| Formula | Space group | Theory | Remark | Result |
|---|---|---|---|---|
| Ni₃K₂As₂Se₇ | P6₃/mmc | ML-r2SCAN | - | optical permittivity ε_opt 8.3 |
| BiGaO3/KNbO3 on BaTiO3(001) | - | an ML model of a dielectric-dependent hybrid + spin-orbit coupling | this method failed a lab check | conduction band offset (second layer relative to the first layer) -0.81 eV |
| TlCsP₂H₄O₈(0001) slab | P3m1 | ML-r2SCAN | - | ionization energy 5.86 eV |
| Fm-3m PtSn2(110) on R-3m MgCN2(01-12) | - | ML-r2SCAN+rVV10 | this method failed a lab check | ideal work of separation (W_sep) 0.38 J/m² |